a Pd3P2S8(0001) [P-3m1]/AgScSe2(10-10) [P-3m1] stack, lattice match 2 was studied in ML-r2SCAN+rVV10 (remark: this method failed a lab check), where its work of interfacial separation equals 0.18 J/m². Cu(111) [Fm-3m] on top of NdBO3(101) [Pnma] was studied in ML-r2SCAN+rVV10 with HSE06 band edges (remark: this method failed a lab check; 4f levels left out), where its n-SBH equals 3.15 eV. KCl·H2O (space group Cmcm, no. 63) was studied in ML-r2SCAN, where its bulk modulus equals 21.0 GPa. monolayer SnS2 on NbN(100) was studied in ML-r2SCAN+rVV10, where its unrelaxed work of separation W_sep equals 2.91 J/m². Within ML-r2SCAN, the Ti-Ir-Rh compound Ti2Ir2Rh (space group P4/mbm, no. 127) is found to have a plasma energy of 3.82 eV. Na2CdGe6Se10S4 (space group P21/m) was studied in ML-r2SCAN+rVV10, where its effective mass of electrons equals 0.49 m_0. the La2Sn5/ZnS(110) interface was studied in ML-r2SCAN, where its specific interfacial energy equals -0.38 J/m². Within ML-r2SCAN+rVV10, P6S23Se71 glass (remark: a learned potential made the glass) is found to have a ρ of 3.59 g/cm3. Within ML-r2SCAN, Li3Sc4PaSeS6 (space group R-3, no. 148) is found to have a plasma energy of 2.39 eV. the In0.6875Al0.3125As0.75Sb0.25/In0.875Ga0.125As0.5P0.5 heterojunction, strained to Al0.8125Ga0.1875Sb (001) was studied in ML-HSE06 + SOC (remark: this method failed a lab check), where its VBM of In0.6875Al0.3125As0.75Sb0.25 relative to In0.875Ga0.125As0.5P0.5 equals 0.14 eV. MgHg2Se2S(100) surface (space group Cmc2_1, no. 36) was studied in ML-r2SCAN, where its valence band maximum below the vacuum level equals 6.08 eV. Within ML-r2SCAN+rVV10 with HSE06 band edges, the HfSiO4(101) [I4_1/amd]/Ca3BN3(100) [P4/mmm] interface is found to have a VBM of HfSiO4 relative to Ca3BN3 of -4.17 eV. Within ML-r2SCAN+rVV10 with HSE06 band edges, Re(0001) deposited on SnO2(101) is found to have an n-SBH of -0.03 eV. Within ML-r2SCAN, the (101) surface of Hf6Sn2O (space group P4/mnc) is found to have an electron work function of 4.07 eV. Al0.84Sr0.16O1.42 glass was studied in ML-r2SCAN with HSE06's shift (remark: a learned potential made the glass; this method failed a lab check), where its predicted Tauc optical gap equals 5.44 eV. CuGeFO6 (space group P312, no. 149) was studied in ML-r2SCAN, where its effective mass of electrons equals 2.9 m_0. The (102) surface of CsFe21Si2C9 (space group P21/m) was studied in ML-r2SCAN+rVV10, where its electron work function equals 3.79 eV. The (0001) surface of Sc3PO6 (space group R-3) was studied in ML-r2SCAN+U, where its valence band maximum below the vacuum level equals 5.59 eV. Zirconium at the yttrium position (ZrY) in YZnInTe3 (yttrium zinc indium telluride) (space group Pnma, no. 62) was studied in ML-HSE06 (remark: further charges may be stable), where its transition level ε(+1/0) measured from the VBM equals 0.69 eV. Within ML-r2SCAN, Li7Nb(SO4)6 (space group R-3, no. 148) is found to have an electronic contribution to the dielectric constant of 2.59. Pt2Ge3(100) [Pnma] on top of CaAgAs(10-10) [P-62m] was studied in ML-r2SCAN+rVV10 with HSE06 band edges (remark: this method failed a lab check), where its n-SBH equals 0.16 eV. Within ML-r2SCAN, sodium in molybdenum at 900 K is found to have a grain-boundary segregation free energy ΔG_seg of -1.12 eV. Within ML-HSE06 + SOC, the GaAs1−xPx (x = 0.0625)/ZnSe1−xTex (x = 0.125) heterojunction, strained to GaAs (001) (remark: this method failed a lab check) is found to have a CBM of ZnSe0.875Te0.125 relative to GaAs0.9375P0.0625 of 0.10 eV. Within ML-r2SCAN, Li2Y2B2TeO10(010) surface (space group P2_1/c, no. 14) is found to have a valence band maximum below the vacuum level of 6.39 eV. monolayer PtS2 on Cu(110) was studied in ML-r2SCAN+rVV10 with HSE06 band edges (remark: this method failed a lab check), where its n-SBH equals 0.99 eV. amorphous Hf68Ba32 oxide was studied in ML-r2SCAN with HSE06's shift (remark: a learned potential made the glass; this method failed a lab check), where its predicted Tauc optical gap equals 5.42 eV. MgCdSn2P4 (space group I-4) was studied in ML-r2SCAN+rVV10, where its bulk modulus equals 65 GPa. the MnB/GaN(000-1) interface was studied in ML-r2SCAN, where its specific interfacial energy equals 3.14 J/m². Within ML-r2SCAN, HfMo6S8 (hafnium molybdenum sulfide) (space group P1, no. 1) (remark: without LO-TO splitting) is found to have a highest optical phonon frequency at Γ of 433 1/cm. Within ML-r2SCAN+rVV10 with HSE06 band edges, zinc at the silver position (ZnAg) in Ag2SnTeSe2 (space group Cmc2_1, no. 36) (growth conditions giving the lowest defect formation energy) (remark: further charges may be stable) is found to have a formation energy with the Fermi level at midgap of 0.39 eV. LiGeBO4 (space group I-4, no. 82) (temperature: 300) was studied in ML-r2SCAN, where its average LTC at 300 K excluding isotope scattering, from r2SCAN Boltzmann transport calculations equals 23.9 W/m-K. Within ML-r2SCAN, the Ta-Co-Rh-Ir compound TaCoRhIr (space group Pmmm, no. 47) is found to have a plasma energy of 4.34 eV.